Properties predicted by machine learning for possibly hypothetical materials

Ag3AuSe2 [I4132], F on Se's site by ML-r²SCAN with HSE06 band edges (remark: further charges may be stable) → (-1/0) thermodynamic transition level above the valence band edge 0.85 eV
TbRbP4O12 [P21/c], P_Rb by ML-r²SCAN with HSE06 band edges (remark: further charges may be stable; 4f levels left out) → (-1/0) thermodynamic transition level above the valence band edge 5.10 eV